Sn(100)–TaSi2(0001) (C40 structure) interface
functional: ML-r2SCAN+rVV10
remark: this method failed a lab check
interfacial work of separation: 2.03 J m-2

Co(0001)–PtSi(210) (MnP structure) interface
functional: ML-r2SCAN+rVV10
remark: this method failed a lab check
interfacial work of separation: 3.16 J m-2

Ag(111) on LaPO4(010) (monazite structure)
functional: ML-r2SCAN+rVV10
remark: this method failed a lab check
interfacial work of separation: 0.49 J m-2

Y(0001)–C-terminated W2C(110) (ζ-Fe2N structure) interface
functional: ML-r2SCAN+rVV10
remark: this method failed a lab check
interfacial work of separation: 3.69 J m-2